Estimated by a model fitted to DFT

{"formula": "ordered Hf0.5Zr0.5O2", "sg": "Pc", "case": "S–Sc complex (S_O–Sc_Hf), ordered mixed crystal", "xc": "surrogate HSE06 hybrid DFT", "remark": "shallow levels aren't counted", "transition level above valence band (+5/+3) [eV]": 1.26}